- Al10La2Mg2Pd4Sc [P4/mmm]: ML-DFT-r2SCAN intrinsic resistivity at 300 K 21 uOhm cm
- Ti(0001)/LaOCl(001) interface: ML-r²SCAN+rVV10 (remark: this method failed a lab check) ideal work of separation (W_sep) 1.0 J m-2